Surrogate-model predictions

Q: What does ML-estimated r²SCAN+rVV10 give for the La(111)/rutile-structured SiO₂(110) interface (remark: this method failed a lab check: a work of adhesion's change between two substrates)?
A: The work of separation is 1.6 J/m².

Q: What does ML-estimated r²SCAN+rVV10 give for Pc Ag₂ZnSiS₄(010) covered by I4/mcm Cr₅B₃(112) (remark: this method failed a lab check: work of separation)?
A: The work of separation is 2.3 J/m².

Task: estimate the ML-estimated r²SCAN+rVV10 result for Pnma SrY₂O₄(001) covered by I4/m Nb₅Se₄(100) (remark: this method failed a lab check: work of separation).
Answer: work of separation 0.9 J/m²

Task: estimate the ML-estimated r²SCAN+rVV10 result for P4₂/mnm MgH₂(110) covered by P6₃/mmc Ru(101̄0) (remark: this method failed a lab check: work of separation).
Answer: work of separation 2.7 J/m²

Q: What does ML-estimated r²SCAN+rVV10 give for P21/m Ir4Si5(001) on Pm-3m TiIr3(110)?
A: The work of separation is 5.1 J/m².

Q: What does ML-estimated r²SCAN+rVV10 give for Fm3̄m KCl(110) covered by Fm3̄m Au(110) (remark: this method failed a lab check: work of separation)?
A: The work of separation is 0.5 J/m².

Q: What does ML-estimated r²SCAN+rVV10 give for Fddd RuGa₂(111) covered by Pm3̄m Ca₃SnO(100)?
A: The work of separation is 1.5 J/m².

Q: What does ML-estimated r²SCAN+rVV10 give for Fm3̄m Pd(111) covered by P2₁/m TaSe₃(101̄)?
A: The work of separation is 1.2 J/m².

Q: What does ML-estimated r²SCAN+rVV10 give for P3̄m1 La₂O₃(0001) covered by Pnnm OsP₂(010)?
A: The work of separation is 1.1 J/m².

Task: estimate the ML-estimated r²SCAN+rVV10 result for I4/mmm Rb₂HgO₂(001) covered by Pm3̄m RuAl(100) (remark: this method failed a lab check: work of separation).
Answer: work of separation 0.5 J/m²

Task: estimate the ML-estimated r²SCAN+rVV10 result for Pnma Cr3C2(001) on I-42m Cu2HgGeS4(001) (remark: this method failed a lab check: work of separation).
Answer: work of separation 2.8 J/m²

Q: What does ML-estimated r²SCAN+rVV10 give for P2₁2₁2₁ KAs(001) covered by P4₁32 Mo₃Al₂C(110) (remark: this method failed a lab check: work of separation)?
A: The work of separation is 1 J/m².

Task: estimate the ML-estimated r²SCAN+rVV10 result for Pm3̄m Ca₃SnO(100) covered by I4̄3d Cu₁₅Si₄(100) (remark: this method failed a lab check: work of separation).
Answer: work of separation 1.5 J/m²

Q: What does ML-estimated r²SCAN+rVV10 give for Pm3̄n Mo₃Ge(100) covered by I4/mcm Ta₂Ni(101)?
A: The work of separation is 5.4 J/m².

Q: What does ML-estimated r²SCAN+rVV10 give for P6₃mc CdBr₂(0001) covered by Pm3̄m Ni₃Ge(110) (remark: this method failed a lab check: work of separation)?
A: The work of separation is 0.9 J/m².

Q: What does ML-estimated r²SCAN+rVV10 give for the Cr(110)/Mg-terminated KMgF₃(001) interface (remark: this method failed a lab check: a work of adhesion's change between two substrates)?
A: The work of separation is 0.6 J/m².

Task: estimate the ML-estimated r²SCAN+rVV10 result for P4₂/mnm MoO₂(101) covered by R3̄m PtCoO₂(0001).
Answer: work of separation 4 J/m²

Q: What does ML-estimated r²SCAN+rVV10 give for I41md TaAs(103) on F-43m ZnSe(110) (remark: this method failed a lab check: work of separation)?
A: The work of separation is 0.4 J/m².

Task: estimate the ML-estimated r²SCAN+rVV10 result for Ga(010) on Al-ended AlB2(0001) (aluminium diboride structure) (remark: this method has passed no lab check, and failed one on pairs that react).
Answer: work of separation 1.8 J/m²

Task: estimate the ML-estimated r²SCAN+rVV10 result for P3̄1m Ta₂N(0001) covered by P3̄m1 Ta₂C(0001).
Answer: work of separation 6.5 J/m²

Task: estimate the ML-estimated r²SCAN+rVV10 result for I4/m Nb5Te4(110) on I4/mcm W5Si3(101).
Answer: work of separation 1.9 J/m²

Task: estimate the ML-estimated r²SCAN+rVV10 result for I4/mmm TiGa₃(001) covered by P6₃/mcm Sc₅Si₃(101̄0).
Answer: work of separation 2.8 J/m²

Q: What does ML-estimated r²SCAN+rVV10 give for Pm3̄m YPd₃(111) covered by Fm3̄m Pd(111)?
A: The work of separation is 3.5 J/m².

Task: estimate the ML-estimated r²SCAN+rVV10 result for I4/mmm Sr₃Ti₂O₇(001) covered by I4̄ ZnGa₂Se₄(100).
Answer: work of separation 0.3 J/m²